Learned estimates of DFT results for possibly hypothetical materials (not simulated directly):

Ba3LaO4 (I4/mmm)
functional: ML-DFT-r2SCAN
density of states at the Fermi level with spin-orbit coupling: 0.226 per eV per atom

LiSY3 (Pma2)
functional: ML-DFT-r2SCAN
bulk modulus B: 44 GPa

InRh4Sb3Sr2 (P-4m2)
functional: ML-DFT-r2SCAN
imaginary part of the interband dielectric function at 3 eV: 6.79

amorphous Ti0.46Ba0.2Al0.18Mg0.16O1.55
functional: ML-r2SCAN with HSE06's shift
remark: a learned potential made the glass; this method failed a lab check
n (λ = 633 nm): 1.972